These calculated values have been blurred a little, so none is exact.

The table lists the approximate r2SCAN highest TS energy among impurity hops for N migration by the vacancy mechanism in SiC (P63mc, 4H, on Si's site, paired with a vacancy of Si, charge +1) (remark: In r2SCAN a form with the empty site further from the guest, or the host further rearranged, lies up to 0.9 eV below the lowest compact form; In r2SCAN the search met a form with two or more host atoms on other elements' sites, 7.3 eV under the path's top; The program warned of excitonic_instability at the lowest form or on the highest hop, so an electronic state may not be the lowest; At the highest saddle the closed shell isn't the lowest electronic state) as 5.97 eV.
In the approximate r2SCAN description of the magnesium–vacancy pair moving on the gold sublattice in fcc Au (Fm$\bar{3}$m), the highest TS energy among impurity hops is 0.66 eV.
The approximate r2SCAN number for the highest TS energy among impurity hops of the sulfur–vacancy pair moving on the oxygen sublattice in α-quartz SiO$_2$ (P3$_2$21, neutral charge state) (remark: At the highest saddle the closed shell isn't the lowest electronic state) is 4.22 eV.
With approximate r2SCAN, the highest TS energy among impurity hops for P migration by the vacancy mechanism in ZnTe (F-43m, zinc-blende, on Te's site, paired with a vacancy of Te, charge +1) is 2.15 eV.
The table lists the approximate r2SCAN highest TS energy among impurity hops for B migration by the vacancy mechanism in C (Fd-3m, diamond-cubic, on C's site, paired with a vacancy of C, charge -1, unpaired electrons: 2) as about 1.5 eV.
For the highest TS energy among impurity hops of the aluminum–vacancy pair moving on the magnesium sublattice in rock salt MgO (Fm$\bar{3}$m, 1- charge state), approximate r2SCAN yields about 1.90 eV.
When the sulfur–vacancy pair moving on the arsenic sublattice in ordered zinc blende In$_{0.5}$Ga$_{0.5}$As (P$\bar{4}$m2, 2+ charge state) (remark: The search reached its limit of time before it had tried every likely hop, so a lower path is likelier than usual; The guest and the vacancy have formal charges of one sign, so they may repel, and be kept together only by the definition) is treated with approximate r2SCAN, the highest TS energy among impurity hops is about 2.1 eV.
Approximate HSE06 predicts the highest TS energy among impurity hops for the scandium–vacancy pair moving on the indium sublattice in zinc blende InP (F$\bar{4}$3m, 3- charge state) to be about 0.56 eV.
The approximate HSE06 data give the highest TS energy among impurity hops for the phosphorus–vacancy pair moving on the arsenic sublattice in ordered zinc blende In$_{0.5}$Ga$_{0.5}$As (P$\bar{4}$m2, 1+ charge state) as about 2.2 eV.
The approximate r2SCAN data give the highest TS energy among impurity hops for Pd migration by the vacancy mechanism in Ni (Fm-3m, fcc, on Ni's site, paired with a vacancy of Ni) as about 1.21 eV.
The approximate r2SCAN prediction for the highest TS energy among impurity hops of the beryllium–vacancy pair moving on the cadmium sublattice in zinc blende CdTe (F$\bar{4}$3m, 2- charge state) (remark: The lowest form's or the saddle's largest moves, in the smaller cell and then in HSE06, add up to over 0.8 Å, so HSE06's value is less sure) is 1.42 eV.
Going by approximate r2SCAN, the highest TS energy among impurity hops for the cobalt–vacancy pair moving on the gold sublattice in fcc Au (Fm$\bar{3}$m) should be 0.8 eV.
Note that the approximate r2SCAN highest TS energy among impurity hops for the hafnium–vacancy pair moving on the germanium sublattice in rutile GeO$_2$ (P4$_2$/mnm, 4- charge state) is 2.66 eV.
